Machine-learning estimates (not calculations).

crystal	symmetry	functional	remark	result
B$_4$Mg$_3$Pt$_2$	P$\bar{3}$m1	ML-r2SCAN+rVV10	-	estimated energy band gap 0.00 eV
amorphous Ta58B42	-	ML-r2SCAN	a learned potential made the glass; the modulus is about 15% above a fully relaxed glass's	Young's modulus 271 GPa
MnO$_7$P$_2$Zn	P2$_1$/c	ML-r2SCAN+U	without LO-TO splitting	ω$_{max}$(Γ) 1205 cm⁻¹
NO$_{13}$P$_3$Ti$_2$	Cc	ML-r2SCAN	-	shear modulus G 43.2 GPa
TlSr4Ir2O9	Fmm2	ML-HSE06	-	estimated energy band gap 0.24 eV
(130)-oriented Al$_5$In$_5$Pd$_3$Pt$_3$Y$_4$ surface	Ibam	ML-r2SCAN	-	electron work function 3.96 eV
Zn(0001) on GaN(10−10) (wurtzite structure)	-	ML-r2SCAN+rVV10	this method failed a lab check	work of separation (WoS) 1.30 J m⁻²
amorphous Mg17Si11Se72	-	ML-r2SCAN	a learned potential made the glass	DC dielectric constant 8.5
Zr(0001)/single-layer HfSe$_2$ junction	-	ML-r2SCAN+rVV10	-	unrelaxed separation energy per unit area 2.17 J m⁻²
CHfO$_4$	Pbca	ML-PBEsol	-	static dielectric constant ε$_0$ 12.1
C$_{13}$H$_{13}$NO$_2$	Imm2	ML-r2SCAN+rVV10	-	average electron effective mass 5.6 m_e
Lu$_2$S$_2$Te	R$\bar{3}$m	ML-r2SCAN+D4	-	shear modulus G 18.7 GPa